La₃Sn₇/4H-SiC(0001) Schottky contact by ML-DFT (r2SCAN) => interface energy per unit area 1.52 J/m²
CoSi₂/ZnO(101̄0) Schottky contact by ML-DFT (r2SCAN) => interface energy per unit area 0.44 J/m²
ErSb/Si(111) Schottky contact by ML-DFT (r2SCAN) => interface energy per unit area 0.72 J/m²
Ta₅Si₃/BP(001) Schottky contact by ML-DFT (r2SCAN) => interface energy per unit area 1.80 J/m²
ScPd3 on diamond(001) by ML-DFT (r2SCAN) => interface energy per unit area 4.20 J/m²
TiSi on AlAs(001) by ML-DFT (r2SCAN) => interface energy per unit area 1.09 J/m²
Zr₃Au/AlP(110) Schottky contact by ML-DFT (r2SCAN) => interface energy per unit area 0.00 J/m²
ScCu/BP(001) Schottky contact by ML-DFT (r2SCAN) => interface energy per unit area -0.15 J/m²